* SrGa₂As₂ in P6₃/mmc, (101̄2) surface: ML-r2SCAN ionization potential 3.46 eV
* MnZr(BO3)2 in P-1, (101) surface, from the bulk band edges: ML-HSE06 ionization potential 6.67 eV